Machine-learning estimates for possibly hypothetical materials (not calculations):

Within ML-DFT (r2SCAN), Na4Ru(NO2)6·H2O in C2/c is found to have a bulk modulus of 29 GPa.
Ti4N3 in Pm-3m was studied in ML-DFT (r2SCAN), where its bulk modulus equals 243 GPa.
Within ML-DFT (r2SCAN), Cu2In2Te3Rb in Pnma, #62 is found to have a bulk modulus of 31 GPa.
Within ML-r2SCAN+rVV10, RbInAl2Br8 in R-3, #148 is found to have a bulk modulus of 13 GPa.
Within ML-DFT (r2SCAN), Hf2Rh5Ga in Pbam, #55 is found to have a bulk modulus of 222 GPa.
Within ML-DFT (r2SCAN), V8NbW2 in C2, #5 is found to have a bulk modulus of 202 GPa.
Within ML-DFT (r2SCAN), BeGaAlTiO6 in Cm is found to have a bulk modulus of 208 GPa.
BaCaCr2Si7 in Cmm2, #35 was studied in ML-DFT (r2SCAN), where its bulk modulus equals 80 GPa.
Within ML-DFT (r2SCAN), Sr4CaInAl5 in P-6m2, #187 is found to have a bulk modulus of 37 GPa.
Zr4SnC2S in P-6m2, #187 was studied in ML-DFT (r2SCAN), where its bulk modulus equals 151 GPa.
Within ML-DFT (PBEsol), Sc3GaN in P-3m1, #164 is found to have a bulk modulus of 110 GPa.
Sc3Ti9As2P6 in P4/m, #83 was studied in ML-DFT (r2SCAN), where its bulk modulus equals 135 GPa.
La3In2Te6 in R-3m was studied in ML-r2SCAN+rVV10, where its bulk modulus equals 27 GPa.
Ta3V2SiC in Fd-3m, #227 was studied in ML-DFT (r2SCAN), where its bulk modulus equals 241 GPa.
Within ML-DFT (r2SCAN), Hf3Ru in I4/mmm, #139 is found to have a bulk modulus of 141 GPa.
Within ML-DFT (r2SCAN), V4Mo2P3C3 in P4/mmm, #123 is found to have a bulk modulus of 242 GPa.